Surrogate-model predictions for possibly hypothetical materials.

compound	functional	remark	work of separation [J/m²]
Ir(001) in contact with CaO(110)	ML-r²SCAN+rVV10	this method failed a lab check	2.17